* MgAs2 (space group Pna21): ML-r2SCAN birefringence 0.239
* NbDy3O7 (space group P-1): ML-r2SCAN birefringence 0.060
* COS (space group P6_3cm): ML-HSE06 birefringence 0.347
* Dy3Ge2O6Cl5 (space group C2/m): ML-HSE06 birefringence 0.047
* FeB3O6 (space group C2): ML-HSE06 birefringence 0.125
* CuFeK4Si6O18 (space group P-1): ML-HSE06 birefringence 0.201
* Sr3MgIrO6 (space group R-3c): ML-HSE06 birefringence 0.237
* MoLa6O12 (space group R-3): ML-r2SCANh, of the electrons alone, at long wavelengths birefringence 0.043
* Ra2GeOF6 (space group Cc): ML-r2SCAN birefringence 0.038
* MgCdO2 (space group P-4m2): ML-HSE06 birefringence 0.018
* AlBe2SbO6 (space group R3): ML-HSE06 birefringence 0.019
* EuRbI3 (space group Pnma): ML-r2SCAN+rVV10 and HSE06 birefringence 0.016
* ScCd2SbO6 (space group R3): ML-r2SCAN birefringence 0.040
* GaInZnTeS3 (space group P1): ML-HSE06 birefringence 0.066
* Sb2PdO4 (space group P4/ncc): ML-HSE06 birefringence 0.074
* Ga7S10 (space group R32): ML-r2SCAN birefringence 0.041
* UTl4Se5 (space group I4/m): ML-r2SCAN and r2SCAN+rVV10 birefringence 0.076
* RhHo3O6 (space group R-3): ML-r2SCAN birefringence 0.068
* ZnMnO3 (space group R-3): ML-HSE06 birefringence 0.258
* In6Se3S2O4 (space group P4/n): ML-r2SCAN, of the electrons alone, at long wavelengths birefringence 0.122
* TlScTeS (space group P-42m): ML-HSE06 birefringence 0.122
* BaCa2V2O8 (space group R-3): ML-r2SCAN birefringence 0.018
* MgSb2Te4 (space group R-3m): ML-HSE06 birefringence 0.902
* WMnLaCaO6 (space group P-43m): ML-r2SCAN+U and HSE06 birefringence 0.008
* ZrHIBr2 (space group Cm): ML-HSE06 birefringence 0.373
* VSe (space group P6_3/mmc): ML-r2SCAN and HSE06 birefringence 0.122
* Hf2Cd3O14 (space group P-1): ML-r2SCAN and HSE06 birefringence 0.108
* ReAlNaRbH12 (space group Pnma): ML-HSE06 birefringence 0.019
* InYGeS4 (space group C2/c): ML-HSE06 birefringence 0.169
* Zn15HgSi8O40 (space group P1): ML-HSE06 birefringence 0.052
* SmCs3O3 (space group Pca2_1): ML-r2SCAN+U and HSE06 birefringence 0.030
* Mg2Ge (space group Fm-3m): ML-r2SCAN, of the electrons alone, at long wavelengths birefringence 0.000